MgRuBi [I4/mmm, no. 139] by ML-r2SCAN meta-GGA -> percentage of solar radiation absorbed by an opaque slab 52.9 %
Y3GaSn12 [P4/mmm, no. 123] by ML-r2SCAN meta-GGA -> percentage of solar radiation absorbed by an opaque slab 20.6 %
SrCu4Ag [Cmmm, no. 65] by ML-r2SCAN meta-GGA -> percentage of solar radiation absorbed by an opaque slab 28.0 %
Ti2Nb3Ge4RhW [C2/m] by ML-r2SCAN meta-GGA -> percentage of solar radiation absorbed by an opaque slab 42.6 %
Ca5Ti15Pt4N16 [Cm, no. 8] by ML-r2SCAN meta-GGA -> percentage of solar radiation absorbed by an opaque slab 47.6 %
AmP [Fm-3m] by ML-r2SCAN meta-GGA -> percentage of solar radiation absorbed by an opaque slab 60.3 %
Cu2AlNi2 [I4/mmm, no. 139] by ML-r2SCAN meta-GGA -> percentage of solar radiation absorbed by an opaque slab 34.1 %
Se6InSn2 [C2/m, no. 12] by ML-r2SCAN meta-GGA -> percentage of solar radiation absorbed by an opaque slab 70.1 %
YPd2Ge [Pnma, no. 62] by ML-r2SCAN meta-GGA -> percentage of solar radiation absorbed by an opaque slab 46.1 %
SrAg6As2 [P4/mmm, no. 123] by ML-r2SCAN meta-GGA -> percentage of solar radiation absorbed by an opaque slab 45.4 %
Pd6Ag2BP [R-3, no. 148] by ML-r2SCAN meta-GGA -> percentage of solar radiation absorbed by an opaque slab 44.8 %
MoZn2Ga [P4/mmm, no. 123] by ML-r2SCAN meta-GGA -> percentage of solar radiation absorbed by an opaque slab 51.6 %
Nb2Mn3Ir [R-3m, no. 166] by ML-r2SCAN meta-GGA -> percentage of solar radiation absorbed by an opaque slab 39.5 %
Sr6GaNi3Sb2 [Imm2, no. 44] by ML-r2SCAN meta-GGA -> percentage of solar radiation absorbed by an opaque slab 55.3 %
Ta6Sc5Au [C2221, no. 20] by ML-r2SCAN meta-GGA -> percentage of solar radiation absorbed by an opaque slab 39.6 %
Y2NiIr4Ge3 [P-4m2] by ML-r2SCAN meta-GGA -> percentage of solar radiation absorbed by an opaque slab 44.2 %
Li2CdAl [Pmma, no. 51] by ML-r2SCAN meta-GGA -> percentage of solar radiation absorbed by an opaque slab 33.9 %
Ga3Mo2 [R-3, no. 148] by ML-r2SCAN meta-GGA -> percentage of solar radiation absorbed by an opaque slab 45.8 %
Cs9Sc3In6Ga2Pt3 [P3m1, no. 156] by ML-r2SCAN meta-GGA -> percentage of solar radiation absorbed by an opaque slab 55.3 %
AuSb3S [P21/m] by ML-r2SCAN+rVV10 -> percentage of solar radiation absorbed by an opaque slab 34.8 %
ScPd4Ag3 [I4/mmm, no. 139] by ML-r2SCAN meta-GGA -> percentage of solar radiation absorbed by an opaque slab 39.4 %
CaHfSb [P4/nmm, no. 129] by ML-r2SCAN+rVV10 -> percentage of solar radiation absorbed by an opaque slab 59.8 %
Pd3PtAu4 [I4/mmm] by ML-r2SCAN meta-GGA -> percentage of solar radiation absorbed by an opaque slab 32.9 %
Mo5Ge3 [I4/mcm, no. 140] by ML-r2SCAN meta-GGA -> percentage of solar radiation absorbed by an opaque slab 39.1 %